Surrogate-model predictions

Calculations on Nb(100) deposited on Rh(111) with ML-estimated r2SCAN+rVV10 yield a work of separation of 5.3 J/m².

With ML-estimated r2SCAN+rVV10, we obtain for I4/mcm Ta2Si(101) on Pm-3n Mo3Ge(100) a work of separation of 4.89 J/m².

Calculations on TiRu(110) deposited on Y$_{5}$Si$_{3}$(0001) with ML-estimated r2SCAN+rVV10 yield a work of separation of 3.21 J/m².

With ML-estimated r2SCAN+rVV10, we obtain for Re(0001) on a NiSi$_{2}$(110) substrate (remark: this method has passed no lab check, and failed one on pairs that react) a work of separation of 4.15 J/m².